Estimated by a model fitted to DFT

formula & method & remark & work of separation [J/m²] \\
\hline
ZnV$_{2}$O$_{6}$(001)/Si(110) interface & ML-r2SCAN+rVV10 & - & 0.84 \\
Li$_{2}$Te(111)/SnO$_{2}$(110) interface & ML-r2SCAN+rVV10 & - & 0.87 \\
Ta$_{2}$C(01-11)/ZrGeTe$_{4}$(010) interface & ML-r2SCAN+rVV10 & this method failed a lab check: work of separation & 1.35 \\
VB$_{2}$(10-11)/K$_{2}$O(111) interface & ML-r2SCAN+rVV10 & this method failed a lab check: work of separation & 0.68 \\
Ni$_{2}$Ge(100)/NiAs(10-11) interface & ML-r2SCAN+rVV10 & - & 2.46 \\
MgO$_{2}$H$_{2}$(0001)/Na$_{3}$Sb(10-10) interface & ML-r2SCAN+rVV10 & - & 0.39 \\
Ni$_{2}$Si(001)/HfW$_{2}$(100) interface & ML-r2SCAN+rVV10 & - & 5.22 \\
interface between Cd(0001) and CaSnO$_{3}$(001) & ML-r2SCAN+rVV10 & this method failed a lab check: a work of adhesion's change between two substrates & 0.81 \\